Neither calculated nor measured, every value below is a machine-learned model's estimate of what the named method would find. Some random noise has been added.

For the Sc_i defect sitting between the Ir film and the Si(100) surface (remark: an idealized interface), the segregation energy (energy change on moving the dopant from inside the semiconductor to its most stable interface site) at the ML-estimated DFT (r2SCAN) level of theory is -3.9 eV.
Result for an interstitial O atom at the plane of contact between Ru and Si(110) (remark: an idealized interface), ML-estimated DFT (r2SCAN) level, bulk-to-interface segregation energy: -0.2 eV.
Here the interface segregation energy (referenced to the dopant inside the semiconductor, negative if the best interface site attracts it) for an interstitial B atom at the plane of contact between Tl and Si(100) (remark: an idealized interface) is given by ML-estimated DFT (r2SCAN) as -2.8 eV.
The table lists the ML-estimated DFT (r2SCAN) segregation energy per atom (most stable interface position minus a position inside the semiconductor) for a single Cu interstitial at the boundary between Si(111) and a film of LaOs2 (remark: an idealized interface) as about -1.1 eV.
The dopant segregation energy (positive if the dopant prefers the semiconductor interior to every interface site) that ML-estimated DFT (r2SCAN) assigns to one Cr atom in an interstitial position placed at the Re-on-Si(111) interface (remark: an idealized interface) is -2.2 eV.
ML-estimated DFT (r2SCAN) puts the segregation energy (best interface site versus semiconductor bulk, negative values favour pile-up) for the Pt interstitial in the interfacial region of La5Si3/Ge(111) (remark: an idealized interface) at -3.15 eV.
Note that the ML-estimated DFT (r2SCAN) interfacial dopant segregation energy for one Zn atom in an interstitial position at the buried interface of YSi-covered Ge(110) (remark: an idealized interface) is -1.7 eV.
In the case of Bi at a site normally held by Ge located at the Ge(100)/Eu (bcc) boundary (remark: an idealized interface), the segregation energy (energy change on moving the dopant from inside the semiconductor to its most stable interface site) from ML-estimated DFT (r2SCAN) is -1.5 eV.
In this work, the dopant segregation energy for the Ag interstitial placed at the a-Hf0.7Al0.3O1.59N0.18-on-SiGe(100) interface (remark: an idealized interface; a learned potential made the glass) at the ML-estimated DFT (r2SCAN) level is -2.0 eV.
ML-estimated DFT (r2SCAN) predicts the segregation energy (negative when the best interface site is more stable than a site inside the semiconductor) for the In_Ge substitutional defect where Pt2Ge (Fe2P type) meets Ge(111) (remark: an idealized interface) to be -0.8 eV.
For the bulk-to-interface segregation energy for one Fe atom in an interstitial position at the ScSi/Ge(100) interface (remark: an idealized interface), the ML-estimated DFT (r2SCAN) value is -2.6 eV.
For an extra Ag atom between lattice sites at the interface of Si(111) with an overlayer of W5Si3 (W5Si3 type) (remark: an idealized interface), the dopant segregation energy (positive if the dopant prefers the semiconductor interior to every interface site) expected from ML-estimated DFT (r2SCAN) is about -2.31 eV.
The ML-estimated DFT (r2SCAN) result for the dopant segregation energy (best interface site relative to the semiconductor interior, negative if the interface is preferred) of Pt at an interstitial site at an interface site in the Hf5Ge3/Si(110) stack (remark: an idealized interface) is -3.04 eV.
At the ML-estimated DFT (r2SCAN) level, the interfacial segregation energy (energy at the preferred interface site, taking the semiconductor interior as zero) for As substituting for Ge at the interface that Ge(111) forms with Zr (hcp) (remark: an idealized interface) is about -1.32 eV.
Property: best-site segregation energy; system: an interface between Au (fcc) and Ge(111) containing As on the Ge sublattice (remark: an idealized interface); ML-estimated DFT (r2SCAN) value: -0.83 eV.
